BaSr₃Ge₄O₁₂ (space group P4/mmm, no. 123) | ML-DFT-HSE06 | electronic polarisability 28.0 Å³ per formula unit